{"compound": "wolframite InNbO₄ (010)/palmierite-type Sr₃V₂O₈ (011̄2) heterojunction", "method": "ML-r²SCAN+rVV10 with HSE06 band edges", "valence offset (film less substrate) [eV]": 0.1}
{"compound": "tetragonal AlInP₂ (112) [zincblende (110)]/rhombohedral BaNiF₆ (112̄0) heterojunction", "method": "ML-r²SCAN+rVV10 with HSE06 band edges", "valence offset (film less substrate) [eV]": 3.2}